Estimated by a model fitted to DFT

YZn (100) [Pm-3m] covered by VH2 (111) [Fm-3m] | estimated r²SCAN+rVV10 | work of separation 2.48 J/m^2
SnF3 (100) [Fm-3m] covered by Mo3B2 (100) [P4/mbm] | estimated r²SCAN+rVV10 (remark: this method failed a lab check: work of separation) | work of separation 2.58 J/m^2
Ti8C5 (01-12) [R-3m] covered by NdMg2 (100) [Fd-3m] | estimated r²SCAN+rVV10 | work of separation 2.25 J/m^2
YP (100) [Fm-3m] covered by HfIr3 (111) [Pm-3m] | estimated r²SCAN+rVV10 | work of separation 2.77 J/m^2
TlI (001) [Cmcm] covered by ZnP2 (001) [P43212] | estimated r²SCAN+rVV10 | work of separation 0.57 J/m^2
Sn (110) [I41/amd] covered by Ru5Si3 (010) [Pbam] | estimated r²SCAN+rVV10 | work of separation 2.86 J/m^2
YbIn (100) [Pm-3m] covered by CoPt (001) [P4/mmm] | estimated r²SCAN+rVV10 | work of separation 3.65 J/m^2
β-silicon nitride-structured Si3N4 (0001) with a RuAl (110) overlayer | estimated r²SCAN+rVV10 (remark: this method failed its lab check) | work of separation 2.54 J/m^2
Mo2GaC (0001) [P63/mmc] covered by HfMo2 (111) [Fd-3m] | estimated r²SCAN+rVV10 | work of separation 6.39 J/m^2
Sr2Sn (001) [Pnma] covered by ZrW2 (100) [Fd-3m] | estimated r²SCAN+rVV10 (remark: this method failed a lab check: work of separation) | work of separation 2.05 J/m^2
Pm-3m TiTc(111) on Fm-3m SrSe(100) | estimated r²SCAN+rVV10 (remark: this method failed a lab check: work of separation) | work of separation 1.24 J/m^2
Zr5Si3 (10-10) [P63/mcm] covered by TaN (10-11) [P-6m2] | estimated r²SCAN+rVV10 | work of separation 3.78 J/m^2